Within ML-r2SCAN+rVV10, a film of cubic ScSb(100) on defect chalcopyrite ZnIn₂Te₄(100), fit 3 (remark: this method failed a lab check) is found to have an ideal work of separation (W_sep) of 0.3 J/m^2.
The (021) surface of Cu5Co13O24 (space group C2) (from the bulk band edges) was studied in ML-r2SCAN+rVV10, where its ionization potential (IP) equals 5.6 eV.